Typical ML-estimated mean atomic volume of Ce4In5S13: 24.2 Å³
Cu0.18Ca0.82O features an ML-estimated band gap of 2.73 electronvolts.
props['Al4LiCa [Cmcm, orthorhombic]']['ML-estimated melting point'] = '1484 K'
The ML-estimated mean atomic volume of Nb6SbAs3PH11F2 is close to 11.57 Å³.
Similarly, the ML-estimated band gap energy of Cd0.4008Zn0.6012Te0.97Sb0.028 is 1.93 eV.
It is well established that the ML-estimated melting point of ErS2 (space group Imma, orthorhombic) is 1867 K.
IIRC the ML-estimated work function φ of Ho0.2Pd0.8B6 is around 5.1 eV.
The ML-estimated average atomic volume of OsAgF5 is 14.4 Å³.